SrY2NiO5 [Immm] by ML-r2SCAN+U (remark: without LO-TO splitting) -> highest phonon wavenumber at q = 0 (without LO–TO splitting) 767 cm⁻¹